Machine-learning estimates, not calculations

At the ML-predicted r2SCAN+rVV10 level, Fm-3m GeTe(100) on I-4 ZnIn2Te4(100) shows a work of separation (WoS) of 0.28 J/m².
According to ML-predicted r2SCAN+rVV10, Zn(0001) in contact with Li2O(111) (antifluorite structure) (remark: this method failed a lab check: a work of adhesion's change between two substrates) has an interfacial cleavage energy of 0.48 J/m².
According to ML-predicted r2SCAN+rVV10, a Sm(0001) [P6_3/mmc]/CaCN2(01-12) [R-3m] stack (remark: this method failed a lab check: work of separation) has a work of separation (WoS) of 0.93 J/m².
According to ML-predicted r2SCAN+rVV10, a TbMg(110) [Pm-3m]/AuI(001) [P4_2/ncm] stack (remark: this method failed a lab check: work of separation) has a work of separation (WoS) of 1.56 J/m².